These calculated values have been blurred a little, so none is exact.

Within the approximate r2SCAN+rVV10 with HSE06 band edges approximation, the electron barrier from the lower sheet into the upper for 1L-BiOCl/1L-MoTe2 takes the value -0.8 eV.
Property: electron barrier from the lower sheet into the upper; system: 1L-ZrSe2/1L-WSTe (remark: unreliable, as it has next to no gap); approximate r2SCAN+rVV10 with HSE06 band edges value: about -1.04 eV.
The value we adopt for the approximate r2SCAN+rVV10 with HSE06 band edges electron barrier from the lower sheet into the upper of 1L-TiNBr/1L-Bi2Te2S (remark: unreliable, as it has next to no gap) is about -0.19 eV.
The short answer is that the approximate r2SCAN+rVV10 with HSE06 band edges electron barrier from the lower sheet into the upper for 1L-Mo0.25W0.75Te2/1L-WSe2 is about -0.40 eV.
